Surrogate-model predictions

Mn₃Ga (001) (I4/mmm)/Y₄C₅ (100) (Pbam) by surrogate r2SCAN+rVV10 => work of separation W_sep 1.9 J m-2
bismuth (0001) (R3̄m)/Co₂MnSi (110) (Fm3̄m) by surrogate r2SCAN+rVV10 => work of separation W_sep 1.3 J m-2
ZrPtGe (100) (Pnma)/dicesium trisulfide (010) (Cmc2₁) by surrogate r2SCAN+rVV10 (remark: this method failed a lab check: work of separation) => work of separation W_sep 2.7 J m-2
titanium monoboride (101) (Pnma)/Mo₂GaC (0001) (P6₃/mmc) by surrogate r2SCAN+rVV10 => work of separation W_sep 5.1 J m-2